CaAlSbSe glass (atomic ratio Ca:Al:Sb:Se = 21:12:49:18) by ML-r2SCAN+rVV10 (remark: a learned potential made the glass) → Young modulus 37 GPa
non-crystalline ZrYAl (atomic ratio Zr:Y:Al = 59:22:19) by ML-r²SCAN (remark: a learned potential made the glass; the modulus is about 15% above a fully relaxed glass's) → Young modulus 68 GPa
amorphous Zr66Hf34 oxide by ML-r2SCAN+rVV10 (remark: a learned potential made the glass) → Young modulus 143 GPa
amorphous Fe47B35Co11Nb7 by ML-r²SCAN (remark: a learned potential made the glass; the modulus is about 15% above a fully relaxed glass's) → Young modulus 212 GPa
Zr12.8Li12.1Nb9.8Si3O62.3 glass by ML-r2SCAN+rVV10 (remark: a learned potential made the glass) → Young modulus 96 GPa
GeSiTeSe glass (atomic ratio Ge:Si:Te:Se = 7:36:38:19) by ML-r2SCAN+rVV10 (remark: a learned potential made the glass) → Young modulus 21 GPa
amorphous B19Co39Fe42 by ML-r²SCAN (remark: a learned potential made the glass; the modulus is about 15% above a fully relaxed glass's) → Young modulus 176 GPa
Zr23.1Ga14.2O53.3N9.4 glass by ML-r2SCAN+rVV10 (remark: a learned potential made the glass) → Young modulus 133 GPa
ZrH glass (atomic ratio Zr:H = 55:45, ρ = 1.874 g/cm³) by ML-r2SCAN+rVV10 (remark: a learned potential made the glass) → Young modulus 88 GPa
Ge25Si8.3O66.7 glass by ML-r2SCAN+rVV10 (remark: a learned potential made the glass) → Young modulus 48 GPa
amorphous S83Zn17 oxide by ML-r2SCAN+rVV10 (remark: a learned potential made the glass) → Young modulus 42 GPa
non-crystalline WLaNi (atomic ratio W:La:Ni = 43:31:26) by ML-r²SCAN (remark: a learned potential made the glass; the modulus is about 15% above a fully relaxed glass's) → Young modulus 63 GPa
non-crystalline FeNiLi (atomic ratio Fe:Ni:Li = 69:24:7) by ML-r²SCAN (remark: a learned potential made the glass; the modulus is about 15% above a fully relaxed glass's) → Young modulus 131 GPa
TaGeTe glass (atomic ratio Ta:Ge:Te = 12:27:61) by ML-r2SCAN+rVV10 (remark: a learned potential made the glass) → Young modulus 26 GPa
non-crystalline NiFeTiB (atomic ratio Ni:Fe:Ti:B = 57:26:6:11) by ML-r²SCAN (remark: a learned potential made the glass; the modulus is about 15% above a fully relaxed glass's) → Young modulus 135 GPa
Hf20.5Al17.5O51.5N10.5 glass by ML-r2SCAN+rVV10 (remark: a learned potential made the glass) → Young modulus 162 GPa